A fitted model's guesses for materials that may not exist (not simulated directly):

With ML-DFT (r2SCAN), we obtain for melt-quenched amorphous Si–Zr–Mg–Y–O–N (18.6 at.% Si, 10.7 at.% Zr, 7.5 at.% Mg, 2.8 at.% Y, 41.1 at.% O and 19.4 at.% N) (remark: a learned potential made the glass) a low-frequency dielectric constant of 12.9.
With ML-DFT (r2SCAN), we obtain for melt-quenched amorphous SnGeAsSe (atomic ratio Sn:Ge:As:Se = 8:11:19:62) (remark: a learned potential made the glass) a low-frequency dielectric constant of 11.5.
With ML-DFT (r2SCAN), we obtain for melt-quenched amorphous Si–Ca–O–N (30.3 at.% Si, 13 at.% Ca, 23.3 at.% O and 33.5 at.% N) (remark: a learned potential made the glass) a low-frequency dielectric constant of 9.9.
Calculations on amorphous Mg55Sn45 oxide with ML-DFT (r2SCAN) (remark: a learned potential made the glass) yield a low-frequency dielectric constant of 12.9.
With ML-DFT (r2SCAN), we obtain for melt-quenched amorphous In–Sn–O (38.1 at.% In, 1.6 at.% Sn and 60.3 at.% O) (remark: a learned potential made the glass) a low-frequency dielectric constant of 16.0.
With ML-DFT (r2SCAN), we obtain for amorphous B49Hf29Si22 oxide (remark: a learned potential made the glass) a low-frequency dielectric constant of 6.90.
With ML-DFT (r2SCAN), we obtain for melt-quenched amorphous GeSiTeS (atomic ratio Ge:Si:Te:S = 18:4:14:64) (remark: a learned potential made the glass) a low-frequency dielectric constant of 7.5.
Calculations on melt-quenched amorphous GePSe (atomic ratio Ge:P:Se = 30:37:33) with ML-DFT (r2SCAN) (remark: a learned potential made the glass) yield a low-frequency dielectric constant of 14.1.
Calculations on melt-quenched amorphous Ta–Si–B–O (21.1 at.% Ta, 7.2 at.% Si, 1.8 at.% B and 69.9 at.% O) with ML-DFT (r2SCAN) (remark: a learned potential made the glass) yield a low-frequency dielectric constant of 12.6.
With ML-DFT (r2SCAN), we obtain for amorphous As58Sr42 oxide (remark: a learned potential made the glass) a low-frequency dielectric constant of 10.4.
Calculations on melt-quenched amorphous SbSeS (atomic ratio Sb:Se:S = 37:56:7) with ML-DFT (r2SCAN) (remark: a learned potential made the glass) yield a low-frequency dielectric constant of 27.9.
Calculations on melt-quenched amorphous Si–P–O (27.3 at.% Si, 5.2 at.% P and 67.5 at.% O) with ML-DFT (r2SCAN) (remark: a learned potential made the glass) yield a low-frequency dielectric constant of 3.94.
Calculations on melt-quenched amorphous Zr–Sr–Si–O–N (25.5 at.% Zr, 8.9 at.% Sr, 6.1 at.% Si, 34.5 at.% O and 25 at.% N) with ML-DFT (r2SCAN) (remark: a learned potential made the glass) yield a low-frequency dielectric constant of 20.3.
With ML-DFT (r2SCAN), we obtain for amorphous Sr15Te71Se14 (remark: a learned potential made the glass) a low-frequency dielectric constant of 30.2.
Calculations on melt-quenched amorphous Al–Si–Hf–O (17.8 at.% Al, 11.3 at.% Si, 7.3 at.% Hf and 63.7 at.% O) with ML-DFT (r2SCAN) (remark: a learned potential made the glass) yield a low-frequency dielectric constant of 8.4.
With ML-DFT (r2SCAN), we obtain for melt-quenched amorphous Zn–Si–O (38.9 at.% Zn, 7.4 at.% Si and 53.7 at.% O) (remark: a learned potential made the glass) a low-frequency dielectric constant of 10.8.